Estimated by a model fitted to DFT

zinc-blende GaP, interstitial Sn in charge state 0 / estimated r2SCAN / activation energy for migration: 0.81 eV
β-Ga2O3, substitutional C on the O sublattice next to a Ni interstitial / ML-estimated HSE06 (remark: shallow levels aren't counted) / transition level above valence band (+4/+2): 1.58 eV
A-type La2O3, Al_La-W_La complex / surrogate HSE06 (remark: shallow levels aren't counted) / energy of the -3/-4 transition above the valence band top: 5.05 eV
wurtzite AlN [P63mc], nearest-neighbor pair of Cl in place of one N atom and a C_Al substitution / ML-HSE06 (remark: shallow levels aren't counted) / 0/-1 level relative to the VBM: 4.2 eV
rutile TiO2, Ga_Ti-W_Ti complex / ML-estimated HSE06 / energy gain upon Ga_Ti(-1) + W_Ti(-1) → Ga_Ti–W_Ti(-2): 0.01 eV
cubic In2O3, nearest-neighbor pair of manganese on the indium site and substitutional carbon on the oxygen sublattice / ML-estimated HSE06 (remark: shallow levels aren't counted) / transition level below conduction band (+6/+4): 1.42 eV
tetragonal rutile SnO2, W on Sn's site next to interstitial Be / estimated HSE06 / binding energy (attraction positive) for W_Sn(+1) + Be_i(+2) → W_Sn–Be_i(+3): -0.64 eV
rhombohedral LaAlO3 [R-3c], Lu-on-Al substitution adjacent to interstitial Li / ML-predicted HSE06 / association energy for Lu_Al(0) + Li_i(+1) → Lu_Al–Li_i(+1): 0.1 eV
wurtzite GaN, Hf_Ga-V_Ga complex / ML-estimated HSE06 / charge-conserving binding energy for Hf_Ga(+1) + v_Ga(-2) → Hf_Ga–v_Ga(-1): 1.49 eV
CuAu-type InGaAs2, Si substituting for Ga and Mo substituting for Ga side by side, an ordered alloy / ML-estimated HSE06 / pair binding energy (Mo_Ga(0) + Si_Ga(+1) → Mo_Ga–Si_Ga(+1)): -0.01 eV
diamond cubic Si [Fd-3m], Co_i interstitial next to a Na_i interstitial / ML-estimated HSE06 (remark: shallow levels aren't counted) / transition level below conduction band (+2/+1): 0.43 eV
cubic Y2O3 [Ia-3], single Mn atom replacing Y paired with Fe on the Y sublattice at nearest-neighbour distance / ML-predicted HSE06 (remark: shallow levels aren't counted) / ε(+1/0) − E_V: 1.72 eV
2H-MoS2 [P63/mmc], Lu_Mo-Ta_Mo complex / ML-estimated HSE06 / binding energy (positive if they attract) (between neutral defects): -0.12 eV
rutile GeO2 [P42/mnm], Ga_O-Mo_Ge complex / ML-HSE06 / association energy for Ga_O(+1) + Mo_Ge(+2) → Ga_O–Mo_Ge(+3): 0.14 eV
alpha-Al2O3 [R-3c], one Al atom in place of a host O atom in the first coordination shell of Ge substituting for Al / surrogate HSE06 (remark: shallow levels aren't counted) / +1/0 level, VBM-referenced: 3.97 eV
diamond, Cr in interstitial configuration, q = +3 / ML-predicted r2SCAN / migration enthalpy: 2.45 eV